Rough figures, taken from calculations and perturbed at random

[approximate HSE06] monoclinic Ga2O3, Ti on Ga's site next to Zr on Ga's site: complex binding energy for total charge +1 = 0.13 eV
[approximate HSE06] m-HfO2, S_O-Ta_Hf complex (remark: a level of S_O–Ta_Hf may be missing): binding energy (attraction positive) for S_O(0) + Ta_Hf(-1) → S_O–Ta_Hf(-1) = 0.44 eV